Values estimated by a neural network for possibly hypothetical materials (not simulated directly):

According to ML-r2SCAN, MgGeAsP (Cc) (remark: without LO-TO splitting) has a top optical phonon of 372 cm-1.